Estimated by a model fitted to DFT

## wurtzite GaN, nearest-neighbor pair of substitutional Sn on the Ga sublattice and Hf on the Ga site
ML-estimated HSE06 results
neutral-state association energy: -0.31 eV

## zinc-blende BN, complex of the Zr-on-B substitution and Mo substituting for B at nearest-neighbour separation
ML-HSE06 results
remark: shallow levels aren't counted
thermodynamic +2/+1 level above the valence band: 2.91 eV

## 4H-SiC, Ga atom occupying a Si site paired with Pt substituting for C
ML-estimated HSE06 results
pair binding energy for a Fermi level at the valence band's top: 2.27 eV

## bulk 2H-WS2, Fe at a site normally held by W with interstitial O as its nearest neighbour
surrogate HSE06 results
energy released by the reaction Fe_W(0) + O_i(0) → Fe_W–O_i(0): 0.28 eV

## wurtzite AlN, Li at an interstitial site and one C atom in an interstitial position side by side
ML-HSE06 results
complex binding energy for total charge +1: 0.7 eV

## germanium, Al at a site normally held by Ge paired with Ni on the Ge sublattice at nearest-neighbour distance
ML-predicted HSE06 results
charge-neutral pair binding energy: 0.29 eV

## monoclinic HfO2, Be at a site normally held by Hf immediately neighbouring the O vacancy
estimated HSE06 results
remark: shallow levels aren't counted
ε(+2/0) measured down from the conduction band edge: 4.6 eV

## monoclinic ZrO2, Si_Zr-Zn_Zr complex
ML-estimated HSE06 results
remark: shallow levels aren't counted
ε(+2/+1) referenced to the valence band edge: 0.26 eV

## β-Ga2O3, Be on the Ga site paired with Na at a Ga site
ML-estimated HSE06 results
remark: shallow levels aren't counted
transition level for 0/-1 relative to the VBM: 1.2 eV

## YOF, Si interstitial [0], rhombohedral
ML-HSE06 results
hopping barrier for long-range diffusion: 1.35 eV

## sinoite (Si2N2O), Al on Si's site next to interstitial Co
ML-predicted HSE06 results
equilibrium binding energy at the conduction band's bottom: -0.34 eV

## hexagonal La2O3 in P-3m1, Nb-on-La substitution in the first coordination shell of Fe substituting for La
ML-predicted HSE06 results
remark: shallow levels aren't counted
ε(0/-1) referenced to the valence band edge: 3.95 eV

## rutile TiO2, V_O-Co_i pair
surrogate HSE06 results
remark: shallow levels aren't counted
+5/+4 level relative to the VBM: 1.01 eV

## zinc-blende InP, first-neighbour pair formed by substitutional Sc on the In site and substitutional Ga on the P site
estimated HSE06 results
complex binding energy, Ga_P(+2) + Sc_In(0) → Ga_P–Sc_In(+2): 0.3 eV

## HfZrO4 in Pc, nearest-neighbour configuration of C at a site normally held by Hf and an interstitial K atom, an ordered alloy
ML-HSE06 results
complex binding energy for total charge -1: 1.48 eV

## wurtzite ZnO, nearest-neighbour pair of a single Zn interstitial and one F atom in an interstitial position
ML-estimated HSE06 results
binding energy (positive if they attract) (Fermi level at the conduction band's bottom): 1.45 eV